Calculated results with some random noise added

## monoclinic HfO2, vacancy left by a missing O atom with N occupying one O site as its nearest neighbour
approximate HSE06 results
+3/+1 level, VBM-referenced: 1.11 eV

## 4H-SiC, B substituting C and migrating via a C vacancy in the +1 charge state
approximate r2SCAN results
migration energy (within the (0 0 1) plane): 5.37 eV